Approximate values: calculated results with some random noise added.

Checked the approximate PBE0 (4+/2+) defect level above the top of the valence band for the F-N pair (F_O–N_O) in beta-gallium sesquioxide (C2/m) (remark: F_O–N_O(+4) may not be converged) and got 1.01 eV.
For C on B's site next to Mg on B's site in BN (F-43m), the binding energy E_b for neutral pair from neutral constituents (isolated defects minus complex) at the approximate HSE level of theory is 5.33 eV.
Using approximate r2SCAN (Ansatz, relaxing), we find that the E_seg per defect for a Σ19(331) grain boundary in Cu with substitutional S at the loose site (2-fold supercell) is -0.9 eV.
If approximate r2SCAN with HSE06 band edges is used for the Zr2Ga/GaN(000-1) metal-semiconductor junction (remark: this method failed its lab check), the resulting Φ_Bn is about 1.2 eV.
